Machine-learning estimates, not calculations

Al on Mo's site next to N on S's site in 2H-MoS2 (P63/mmc) was studied in ML-estimated hybrid DFT (HSE06), where its association energy (Fermi level in the middle of the gap, energy cost of separating the pair) equals -0.25 eV. The Sb–Lu complex (Sb_Sr–Lu_Ti) in tetragonal SrTiO3 (I4/mcm, #140) was studied in ML-hybrid DFT (HSE06), where its association energy (Lu_Ti[−] + Sb_Sr[+] → (Lu_Ti–Sb_Sr)[0], energy cost of separating the pair) equals 0.15 eV.